Estimated by a model fitted to DFT

crystal	symmetry	case	theory	result
4H-SiC	-	C_Si–Sb_C	ML-predicted HSE06	association energy ((C_Si–Sb_C) (q = +1) from C_Si (q = 0) + Sb_C (q = +1), positive means attraction) 1.62 eV
ZnGaInO4	P2/m	Be_In–Hf_Ga, an ordered alloy	ML-HSE06	association energy (neutral pair from neutral constituents, positive means attraction) 2.76 eV